Estimated by a model fitted to DFT

Formula; Theory; Remark; Interfacial work of separation [J/m^2]
Bi2O2Se(101) (I4/mmm)/PbTi3O7(001) (P2_1/m) stack; ML-predicted r²SCAN+rVV10; -; 1.15
ThN(100) (Fm-3m)/Cu3TaS4(100) (P-43m) stack; ML-predicted r²SCAN+rVV10; this method failed a lab check: work of separation; 1.62
PdGe(011) (Pnma)/Al(111) (Fm-3m) stack; ML-predicted r²SCAN+rVV10; -; 1.78
Ru5Si3(110) (Pbam)/Zn(0001) (P6_3/mmc) stack; ML-predicted r²SCAN+rVV10; -; 3.08
Hf5Si3(0001) (P6_3/mcm)/Ag2BaSnS4(010) (I222) stack; ML-predicted r²SCAN+rVV10; this method failed a lab check: work of separation; 2.59
KMgF3(110) (Pm-3m)/CaI2(0001) (P-3m1) stack; ML-predicted r²SCAN+rVV10; -; 0.22
La2BiO2(101) (I4/mmm)/PrHg(110) (Pm-3m) stack; ML-predicted r²SCAN+rVV10; -; 1.51
NiAs(10-10) (P6_3/mmc)/TiSi2(021) (Cmcm) stack; ML-predicted r²SCAN+rVV10; -; 2.19
F-43m CdSe(100) on P4/nmm SmSF(001); ML-predicted r²SCAN+rVV10; -; 0.28
PtTe(0001) (R-3m)/Cu2CdSiSe4(010) (Pmn2_1) stack; ML-predicted r²SCAN+rVV10; this method failed a lab check: work of separation; 0.45
Cu(100) (Fm-3m)/GaO2H(100) (Pnma) stack; ML-predicted r²SCAN+rVV10; this method failed a lab check: work of separation; 0.7
LaPO4(010)/Mg(0001) interface; ML-predicted r²SCAN+rVV10; this method failed a lab check: a work of adhesion's change between two substrates; 0.52
LaB6(111) (Pm-3m)/YAlO3(110) (Pnma) stack; ML-predicted r²SCAN+rVV10; this method failed a lab check: work of separation; 1.13
Ag3AsS3(11-20) (R3c)/Ca4As2O(101) (I4/mmm) stack; ML-predicted r²SCAN+rVV10; -; 1.26
NbRh3(100) (Pm-3m)/TiSi2(111) (Fddd) stack; ML-predicted r²SCAN+rVV10; -; 4.71
LaCd(111) (Pm-3m)/SiO2(10-10) (P3_221) stack; ML-predicted r²SCAN+rVV10; this method failed a lab check: work of separation; 3.24
Cu(100) (Fm-3m)/Ag2BaGeS4(100) (I-42m) stack; ML-predicted r²SCAN+rVV10; this method failed a lab check: work of separation; 1.29
W2B(101)/In(101) interface; ML-predicted r²SCAN+rVV10; this method has passed no lab check, and failed one on pairs that react; 2.84
CuZn(110) on ZrO2(110) (polar orthorhombic hafnia structure); ML-predicted r²SCAN+rVV10; this method failed a lab check: a work of adhesion's change between two substrates; 1.27
WP2(010) (Cmc2_1)/TiB2(0001) (P6/mmm) stack; ML-predicted r²SCAN+rVV10; -; 4.15
Hf3AlN(001) (Cmcm)/Pd2B(101) (Pnnm) stack; ML-predicted r²SCAN+rVV10; -; 3.66
Rh(111) (Fm-3m)/ScSb(100) (Fm-3m) stack; ML-predicted r²SCAN+rVV10; -; 2.83
Fm-3m Au(100) on R-3m NaRhO2(10-14); ML-predicted r²SCAN+rVV10; this method failed a lab check: work of separation; 1.27
P63/mmc Re(0001) on Pm-3m MgAu(111); ML-predicted r²SCAN+rVV10; -; 2.61